{"compound": "SbSBr", "space_group": "Pnma", "method": "ML-r2SCAN+rVV10", "hole mass [m_e]": 1.18}
{"compound": "monoclinic Ra2UF8", "space_group": "C2/m", "method": "ML-r2SCAN meta-GGA", "hole mass [m_e]": 46}